However they are worded, all statements below give machine-learned estimates of the named method's results, not calculations or measurements. Some random noise has been added.

When the 1NN complex of one Li atom in an interstitial position with one Cr atom in an interstitial position in wurtzite ZnO is treated with ML-predicted HSE06, the neutral complex binding energy is 0.36 eV.
Here the binding energy for the 1NN complex of one N atom in place of a host O atom with the Ge_Zr substitutional defect in Hf0.5Zr0.5O2 in hafnia's polar orthorhombic form, with Hf and Zr in alternate (001) planes (remark: all defects neutral) is given by ML-predicted HSE06 as 0.5 eV.
Going by ML-predicted HSE06, the pair binding strength (energy by which the neutral pair lies below its separate neutral constituents) for the first-neighbour pair formed by Zn at an interstitial site and the C-on-Ga substitution in GaAs should be 1.46 eV.
The ML-predicted HSE06 result for the pair binding energy of the nearest-neighbour pair of a single Co interstitial and Cl substituting for N in cubic BN (remark: all defects neutral) is about 1.03 eV.
Next is a pair of adjacent defects in SrTiO3 (I4/mcm) comprising an interstitial Al atom and Sc at an interstitial site, where ML-predicted HSE06 puts the pairing energy (isolated neutral defects minus neutral pair, positive if bound) at about 0.10 eV.
Going by ML-predicted HSE06, the neutral-pair binding energy for monolayer WS2 with an added Cr atom on top of the layer sitting right next to a vacancy left by a missing S atom should be 2.9 eV.
